Estimated by a model fitted to DFT

Compound & Functional & Work of separation (WoS) [J m⁻²] \\
\hline
P4/mmm CoPt(101)/Pm-3m Sc$_3$InN(100) interface & ML-estimated r2SCAN+rVV10 & 3.57 \\